CuMnC$_2$O$_6$ (#2) / ML-r2SCAN+U / mass density 4.02 g/cm^3